Approximate values from a learned model.

amorphous 71.4GeO₂·17.3MgO·8.1Al₂O₃·3.2TiO₂ was studied in ML-DFT (r2SCAN) (remark: a learned potential made the glass), where its form. energy equals -2.38 eV/atom.

amorphous La78Si22 oxynitride with 20% N was studied in ML-DFT (r2SCAN) (remark: a learned potential made the glass), where its form. energy equals -2.98 eV/atom.

a-Ga₇Sb₂₀Te₅₉Se₁₄ was studied in ML-r2SCAN+D3 (remark: a learned potential made the glass), where its form. energy equals -0.07 eV/atom.

Within ML-DFT (r2SCAN), amorphous Sb95Ti5 oxynitride with 12% N (remark: a learned potential made the glass) is found to have a form. energy of -1.56 eV/atom.

a-Si₀.₆₇La₀.₁₈Al₀.₁₅O₀.₉₃₇N₀.₅₉₉ was studied in ML-DFT (r2SCAN) (remark: a learned potential made the glass), where its form. energy equals -2.32 eV/atom.

a-Si₀.₆₃La₀.₃₇O₁.₂₉₈N₀.₃₄₅ was studied in ML-DFT (r2SCAN) (remark: a learned potential made the glass), where its form. energy equals -2.82 eV/atom.

Within ML-r2SCAN+D3, a-Si₁₅Te₁₀Se₇₀S₅ (remark: a learned potential made the glass) is found to have a form. energy of -0.14 eV/atom.

Within ML-r2SCAN+D3, a-Ga₁₀Ge₁₆As₅₄S₂₀ (remark: a learned potential made the glass) is found to have a form. energy of -0.13 eV/atom.